Read every value below as a machine-learned estimate of what the stated method would give, not as a calculation or measurement. Some random noise has been added.

For an extra Cl atom between lattice sites in the first coordination shell of interstitial Sc in bulk 2H-MoS2, the pair binding energy (neutral charge states, negative if unbound) expected from estimated HSE06 is 1.8 eV.
For the Ba/Si(001) interface with an interstitial Cl atom (remark: an idealized interface), estimated r2SCAN gives the interface segregation energy as -7.2 eV.
With the estimated HSE06 functional, the neutral-pair binding energy (positive when the pair is more stable than its separate neutral parts) for the P-on-Te substitution and the Cl-on-Te substitution side by side in ZnTe works out to 1.6 eV.
The short answer is that the estimated HSE06 attachment energy (one extra neutral interstitial joining a neutral cluster, positive if bound) for the Na interstitial trapped by a monovacancy with three Be substituted in its first shell in Ge is 2.5 eV.
Within estimated HSE06, the binding energy (drop in energy from two distant neutral defects to one neutral pair) for Ba substituting for Si next to an interstitial Au atom in Si comes to about 2.4 eV.
We consider an extra Mn atom between lattice sites trapped by the dopant-decorated vacancy GaV in germanium (remark: all defects neutral), for which the estimated HSE06 stepwise interstitial binding energy is 3.6 eV.
The entry for silicon containing a single Ag interstitial attached to a dopant-vacancy complex of composition BiV (remark: all defects neutral) records the estimated HSE06 interstitial trapping energy as about 3.41 eV.
Method: estimated HSE06; property: binding energy (drop in energy from two distant neutral defects to one neutral pair); structure: GaN (P63mc) containing a single Sb atom replacing N and Ba at a site normally held by Ga as nearest neighbours; value: 0.2 eV.
The estimated r2SCAN+rVV10 data give the interfacial work of separation (both surfaces relaxed, impurity retained by the one that binds it more strongly) for the Au(001)/antifluorite-type Li2O(110) stack with F at 1/2 monolayer coverage between the layers (remark: this method failed a lab check: a work of adhesion's change between two substrates) as about 1.22 J/m2.
The estimated HSE06 prediction for the pair dissociation energy (energy needed to split the neutral pair into isolated neutral defects) of an interstitial O atom trapped at the Si vacancy in orthorhombic Si2N2O is 4.7 eV.
In the estimated HSE06 description of a vacancy decorated with four Zn on adjacent substitutional sites in Si, the full dissociation energy (cost of separating the cluster into a vacancy and individual dopants, all neutral) is 6.8 eV.
The estimated HSE06 functional places the binding energy for the Mo interstitial directly beside a substitutional P atom in silicon (remark: all defects neutral) at 0.3 eV.
Turning to interstitial B at the interface between TaNi2Ga (relaxed from COD 1522471) and Si(110) (remark: an idealized interface), the estimated r2SCAN segregation energy amounts to about -3.45 eV.
